Learned estimates of DFT results for materials that may not exist

ML-DFT-HSE06 predicts that monoclinic CrInS3 in No. 8 has an electronic permittivity of 7.32.

ML-r2SCAN+rVV10 predicts that glassy (ZrO2)0.837(Al2O3)0.11(Ta2O5)0.052 (remark: a learned potential made the glass) has a Young's modulus of 138 GPa.

ML-DFT-r2SCAN predicts that a (110)-oriented surface of orthorhombic AuYF6 in No. 33 has an ionization potential of 9.03 eV.

ML-r2SCAN+rVV10 gives the Bi(0001)/SnSe2 monolayer junction a unrelaxed work of separation of 0.37 J/m².

ML-DFT-r2SCAN predicts that orthorhombic Ga2Pt5Ba in No. 71 has a plasma frequency of 4.12 eV.

ML-DFT-r2SCAN predicts that Y2RhSc3 in Fmmm has a plasma frequency of 2.02 eV.

ML-DFT-r2SCAN predicts that hexagonal ScGe2TaO8 in No. 186 (T = 300 K) has an isotopically pure lattice thermal conductivity of 11.9 W/(m K).

ML-r2SCAN+rVV10 with HSE06 band edges gives tetragonal Ba4Sb2O(001) deposited on cubic PbS(100), coincidence cell 2 a valence offset (film less substrate) of 0.32 eV.

ML-DFT-r2SCAN predicts that tetragonal Ga2Ni2Zr in No. 129 has a formation energy of -0.54 eV/atom.

ML-DFT-r2SCAN predicts that monoclinic Mo4Fe8Nb2Y in No. 12 has a resistivity at 300 K of 105 μΩ cm.

ML-DFT-r2SCAN predicts that monoclinic NbZn2O6H3 in No. 11 has an electronic permittivity by r2SCAN of 3.67.

ML-r2SCAN+rVV10 predicts that orthorhombic ScAgBaTe2S in No. 63 has an electron effective mass of 0.62 m_e.

ML-DFT (LDA) gives cubic Cu6MgY12 in No. 204 an estimated band gap of 0.00 eV.

ML-HSE06 on a learned potential's paths predicts that Sc migration by the vacancy mechanism in KCd4ScTe6 in P-3m1 (charge: 1, path: the easiest) has a migration barrier of 1.58 eV.

ML-HSE06+SOC gives the In0.9375Al0.0625As0.875Sb0.125/MgS heterojunction, coherently strained to (001)-oriented InP (remark: this method failed a lab check) a hole barrier from the first layer into the second of 2.48 eV.

ML-r2SCAN+rVV10 gives amorphous Si64As15Y14Zr7 oxide (remark: a learned potential made the glass) a formation energy of -2.92 eV/atom.

ML-DFT-r2SCAN predicts that cubic LaYB6H24 in No. 202 has an electron effective mass of 4.6 m_e.

ML-DFT-r2SCAN predicts that a HfW2/ZnS(001) Schottky junction has an interface energy of 0.46 J/m².

ML-r2SCAN+rVV10 gives the interface between Os(0001) and CaWO4(001) (scheelite structure) (remark: this method failed a lab check) a work of separation of 0.88 J/m².

ML-DFT-r2SCAN gives orthorhombic Ru5La2B4 in No. 69 a formation energy of -0.47 eV/atom.

ML-HSE06+SOC gives MgS0.5Se0.5/In0.1875Al0.3125Ga0.5As on GaAs(001) (remark: this method failed a lab check) a hole barrier from the first layer into the second of -1.99 eV.

ML-r2SCAN+rVV10 gives Fm-3m YP(100) on P213 FeSi(100) (remark: this method failed a lab check) a work of separation of 2.26 J/m².

ML-DFT-r2SCAN predicts that a (310)-oriented surface of cubic perovskite EuCsF3 has a surface energy of 0.38 J/m2.

ML-DFT-r2SCAN gives orthorhombic Y2Sr2Se5 in No. 63 an electron effective mass of 0.58 m_e.